Rough figures, taken from calculations and perturbed at random.

At the approximate r2SCAN+rVV10 level, the interfacial work of separation for Pm-3m NdB₆(111) on top of P3₁21 AlAsO₄(0001) (remark: this method failed a lab check: work of separation) is about 1.0 J/m2.
We report the approximate r2SCAN+rVV10 interfacial work of separation for Cmce Ba₂PdF₆(100) on top of P4₂/mnm FeGa₃(001) as 0.66 J/m2.
Modelling P4/mmm FePt(001) on top of I-42d MgGeAs₂(001) (remark: this method failed a lab check: work of separation) with approximate r2SCAN+rVV10, one finds that the interfacial work of separation is 2.54 J/m2.
For the interfacial work of separation for I-42m Cu₂CdSnTe₄(001) on top of F-43m SiC(100), the approximate r2SCAN+rVV10 value is about 2.45 J/m2.
Here the interfacial work of separation for the NiAl(110)–C(001) (diamond type) interface (remark: this method failed its lab check) is given by approximate r2SCAN+rVV10 as 2.7 J/m2.
The value we adopt for the approximate r2SCAN+rVV10 interfacial work of separation of Ga(010) on Nb2O5(111) (B-type pentoxide structure) (remark: this method failed a lab check: a work of adhesion's change between two substrates) is 0.82 J/m2.
Using approximate r2SCAN+rVV10, we find that the interfacial work of separation for I4₁/a CaZnF₄(101) on top of P6₃/mmc WS₂(0001) is 0.68 J/m2.
Within approximate r2SCAN+rVV10, the interfacial work of separation for I4/mcm W₂B(001) on top of R-3 La₄Ti₃O₁₂(10-14) (remark: this method failed a lab check: work of separation) comes to about 1.7 J/m2.
For P-43m Cu3NbS4(100) on P42/nmc Zn3P2(001), we find the approximate r2SCAN+rVV10 interfacial work of separation to be about 0.79 J/m2.
Approximate r2SCAN+rVV10 puts the interfacial work of separation for I4/mmm In(101) on top of C2/m AlNbO₄(001) (remark: this method failed a lab check: work of separation) at 0.24 J/m2.
Evaluating the interfacial work of separation for Pnma Ca₂Si(100) on top of Fm-3m MgO(100) with approximate r2SCAN+rVV10 gives 0.4 J/m2.
Based on approximate r2SCAN+rVV10, the interfacial work of separation for P6/mmm YGa₂(0001) on top of R-3c AlF₃(01-12) (remark: this method failed a lab check: work of separation) is estimated at 0.97 J/m2.
The approximate r2SCAN+rVV10 result for the interfacial work of separation of Fm-3m Co(111) on top of P6/mmm YGa₂(0001) is 3.08 J/m2.
In approximate r2SCAN+rVV10, the interfacial work of separation associated with I4/mcm Pt₃Ge(101) on top of P6₃/mmc GaS(0001) (remark: this method failed a lab check: work of separation) is 0.78 J/m2.
Estimated interfacial work of separation for C2/c Nb₂O₅(111) on top of I-42d SiO₂(110) (approximate r2SCAN+rVV10): about 1.43 J/m2.
Approximate r2SCAN+rVV10 puts the interfacial work of separation for P63mc Ru7B3(0001) on P6/mmm YGa2(0001) at 4.53 J/m2.
